{"compound": "tetragonal Sc6Ta3CoN6", "space_group": "#139", "method": "ML-r2SCAN", "ħω_p [eV]": 3.39}
{"compound": "tetragonal Ni5Rh2Ir", "space_group": "#139", "method": "ML-r2SCAN", "ħω_p [eV]": 5.63}